# Output of a DFT surrogate for possibly hypothetical materials (not first-principles results)

| Formula | Symmetry | Method | VLT (10 nm film) [%] |
|---|---|---|---|
| HoCu2In | Fm-3m | ML-r2SCAN | 27 |
| Y6AuSe5 | C2/m | ML-r²SCAN+rVV10 | 52 |
| Cu6Au5Si | Immm | ML-r2SCAN | 38 |
| CsCuZrTe2Se | Cmcm | ML-r²SCAN+rVV10 | 43 |
| ScIn2 | P63mc | ML-r2SCAN | 20 |
| CaMg5Pd2 | Immm | ML-r2SCAN | 43 |
| Sr2Pt2Ga3 | C2/m | ML-r2SCAN | 33 |
| YNi4B2 | P42/mnm | ML-r2SCAN | 23 |
| Ba4In3Ir | I4/mmm | ML-r2SCAN | 34 |
| Mn2Co2SiGeRuRh | F-43m | ML-r2SCAN | 20 |
| Y2MgBi3Nb4 | P-4m2 | ML-r2SCAN | 22 |
| Ac12SiGe3Se8 | Pmn21 | ML-r2SCAN | 55 |
| SrNiRhGa2 | I-4m2 | ML-r2SCAN | 31 |
| Cr6MoRh5 | Cmmm | ML-r2SCAN | 14 |
| HfZn6Au5 | Cmmm | ML-r2SCAN | 16 |
| SnTeGe | P-62m | ML-r2SCAN | 13 |